* FeNi6Pt (space group P-6m2): ML-DFT (r2SCAN) plasma energy 5.47 eV
* La<sub>5</sub>Mg<sub>5</sub>Fe<sub>4</sub>B<sub>12</sub> (space group No. 31): ML-DFT (r2SCAN) plasma energy 1.31 eV
* In<sub>2</sub>PtAu (space group No. 166): ML-DFT (r2SCAN) plasma energy 7.45 eV
* SrPdIrZn<sub>2</sub> (space group No. 123): ML-DFT (r2SCAN) plasma energy 4.36 eV
* Lu3SnC (space group Pm-3m): ML-DFT (r2SCAN) plasma energy 3.56 eV
* Ir5Pt2Rh5 (space group R-3m): ML-DFT (r2SCAN) plasma energy 7.60 eV
* Ba<sub>2</sub>Pd<sub>6</sub>GeB (space group No. 166): ML-DFT (r2SCAN) plasma energy 2.91 eV
* Ni<sub>4</sub>CuAl (space group No. 2): ML-DFT (r2SCAN) plasma energy 4.24 eV
* CrNi<sub>4</sub>O<sub>7</sub> (space group No. 2): ML-DFT (r2SCAN) plasma energy 1.10 eV
* ScTa<sub>4</sub> (space group No. 11): ML-DFT (r2SCAN) plasma energy 3.65 eV
* Ti<sub>5</sub>Ta<sub>5</sub>Si<sub>6</sub> (space group No. 38): ML-DFT (r2SCAN) plasma energy 2.41 eV
* AuSi9In2 (space group P4/mmm): ML-DFT (r2SCAN) plasma energy 3.87 eV
* Ti3Rh2Pt (space group P4/mmm): ML-DFT (r2SCAN) plasma energy 4.62 eV
* Sc2Al3Ag3Mo (space group Pm-3m): ML-DFT (r2SCAN) plasma energy 3.35 eV
* PtV2Au (space group C2/m): ML-DFT (r2SCAN) plasma energy 2.97 eV
* Sc6SbS4 (space group Cmcm): ML-DFT (r2SCAN) plasma energy 2.31 eV
* Rh<sub>4</sub>TcO<sub>8</sub> (space group No. 166): ML-DFT (r2SCAN) plasma energy 1.38 eV
* La2Y15Tm3Ru5Au3 (space group Amm2): ML-DFT (r2SCAN) plasma energy 1.62 eV
* Sc<sub>3</sub>SiN<sub>4</sub> (space group No. 71): ML-DFT (r2SCAN) plasma energy 3.70 eV
* CaPdAlGe<sub>2</sub> (space group No. 119): ML-DFT (r2SCAN) plasma energy 4.25 eV
* Pd<sub>6</sub>Au<sub>2</sub>In (space group No. 12): ML-DFT (r2SCAN) plasma energy 4.51 eV
* Hf<sub>6</sub>Ti<sub>5</sub>VN<sub>6</sub> (space group No. 221): ML-DFT (r2SCAN) plasma energy 2.90 eV
* HfC (space group P63/mmc): ML-DFT (r2SCAN) plasma energy 3.26 eV
* BaAs<sub>2</sub>S<sub>2</sub>B (space group No. 123): ML-DFT (r2SCAN) plasma energy 3.66 eV
* YTa<sub>2</sub>Ru<sub>3</sub> (space group No. 191): ML-DFT (r2SCAN) plasma energy 4.03 eV
* AlPt<sub>3</sub> (space group No. 221): ML-DFT (r2SCAN) plasma energy 5.00 eV
* Pt<sub>3</sub>Co<sub>2</sub> (space group No. 139): ML-DFT (r2SCAN) plasma energy 6.86 eV
* CaNi<sub>5</sub> (space group No. 216): ML-DFT (r2SCAN) plasma energy 3.37 eV
* Fe<sub>2</sub>Zr<sub>3</sub> (space group No. 166): ML-DFT (r2SCAN) plasma energy 3.04 eV
* Y<sub>2</sub>RhAu (space group No. 38): ML-DFT (r2SCAN) plasma energy 4.07 eV
* Tb<sub>2</sub>Ag<sub>3</sub>In<sub>4</sub>Ge (space group No. 115): ML-DFT (r2SCAN) plasma energy 4.01 eV
* NiZnSn (space group No. 216): ML-DFT (r2SCAN) plasma energy 7.95 eV